ML-r2SCAN predicts that tetragonal La₂Ir₃CuAl₄ in P4̄m2 has a calculated density of 9.1 g/cm³.
ML-r2SCAN gives Y4Mn2Ga8Ni3Pd3 in P-4m2 a calculated density of 7.28 g/cm³.